Estimates, from a fitted model

For each compound: ML-estimated band gap [eV]; ML-estimated polycrystalline Young's modulus [GPa]; ML-estimated incompressibility [GPa]
LaOCl0.05Br0.95 5.40, 81, 56
MnTl6Si3Ag6S14 2.00, 31.5, 34.6
Ag6PO5Cl 2.19, 40.1, 71
TaAg3O4 (tantalum silver oxide) 2.02, 48.0, 93
Ba0.5Ca0.5S (barium calcium sulfide) 4.00, 79, 52
B1.88Al0.12O3 6.73, 117, 66
Cd0.8Be0.2Te (cadmium beryllium telluride) (F-43m, No. 216) 1.90, 44.6, 45.4
CrCu2HgO4 (chromium copper mercury oxide) 1.98, 96, 120
SrGa2Ge2S8 3.08, 51, 37.0
Zn1.1Ga1.8Ge0.085C0.015O4 4.51, 187, 176
K3La2Br9 5.13, 22.3, 18.8
Sr4SmFe3O10 (strontium samarium iron oxide) 2.22, 140, 128
Ba1.7Sr0.3PtO3 (barium strontium platinum oxide) 1.20, 113, 102
Cs2NbAgTe4 (cesium niobium silver telluride) (Fddd, No. 70) 1.45, 16.2, 13.9
SrAg4Te3 0.82, 34.9, 42.0
ClO3 6.58, 16.2, 10.4